Properties predicted by machine learning for real and hypothetical materials (not simulated directly)

ML-r2SCAN+rVV10 with HSE06 band edges run on Cmcm InBr (110)/Fd-3m Ca2Ta2O7 (100) finished: valence offset (film less substrate) = 1.71 eV
ML-r2SCAN+rVV10 with HSE06 band edges run on F-43m BN (110)/Cmcm CdSO4 (100) finished: valence offset (film less substrate) = 1.47 eV
ML-r2SCAN+rVV10 with HSE06 band edges run on F-43m CdTe(110) on P63/mmc InGaO3(0001), fit 2 finished: valence offset (film less substrate) = 2.59 eV
ML-r2SCAN+rVV10 with HSE06 band edges run on P3_121 Se (10-10)/I-42d ZnSiAs2 (101) finished: valence offset (film less substrate) = -0.30 eV
ML-r2SCAN+rVV10 with HSE06 band edges run on Fm-3m PbS(100) on P21/c Ba3As14(010) finished: valence offset (film less substrate) = 0.80 eV
ML-r2SCAN+rVV10 with HSE06 band edges run on F-43m AlP (110)/I-42d CuGaS2 (101) finished: valence offset (film less substrate) = -0.33 eV
ML-r2SCAN+rVV10 with HSE06 band edges run on Pnma CaMnO3 (010)/P3_221 SiO2 (01-11), lattice match 2 finished: valence offset (film less substrate) = 1.20 eV
ML-r2SCAN+rVV10 with HSE06 band edges run on P-3m1 La2O2S(01-11) on P42/nmc HfO2(001) finished: valence offset (film less substrate) = 2.01 eV
ML-r2SCAN+rVV10 with HSE06 band edges run on R-3m Ba2NF (0001)/Pnma LaGaO3 (110) finished: valence offset (film less substrate) = 3.32 eV
ML-r2SCAN+rVV10 with HSE06 band edges run on Fm-3m KH (100)/P-4m2 InGaAs2 (100) [zincblende (110)] finished: valence offset (film less substrate) = -1.88 eV
ML-r2SCAN+rVV10 with HSE06 band edges run on R-3m Al4C3 (0001)/Immm CsO (011) finished: valence offset (film less substrate) = -1.14 eV
ML-r2SCAN+rVV10 with HSE06 band edges run on Fd-3m La2Zr2O7(110) on Fm-3m CaS(100) finished: valence offset (film less substrate) = -1.66 eV